Estimates for ideal, clean interfaces

Q: What does estimated r2SCAN+rVV10 give for P63/mmc Ta2GaC(0001) on Fm-3m Cu(100)?
A: The work of separation is 4.46 J/m².

Q: What does estimated r2SCAN+rVV10 give for rhombohedral Pt₃Te₄(0001)/orthorhombic IrSi(011)?
A: The work of separation is 1.13 J/m².

Task: estimate the estimated r2SCAN+rVV10 result for cubic ThTe(110)/cubic Si(110) (remark: this method failed a lab check: work of separation).
Answer: work of separation 2.26 J/m²

Task: estimate the estimated r2SCAN+rVV10 result for hexagonal Pd₂Si(101̄0)/orthorhombic CaH₂(100) (remark: this method failed a lab check: work of separation).
Answer: work of separation 1.94 J/m²